Machine-learning estimates for possibly hypothetical materials.

LiMgAl2 (P4/mmm), (111) surface
functional: ML-r2SCAN
surface energy γ: 0.8 J m⁻²